rhombohedral CaGeF6 in R-3, no. 148 | ML-r2SCAN shifted to the HSE06 gap | refractive index at 589 nm (E ⊥ c) 1.40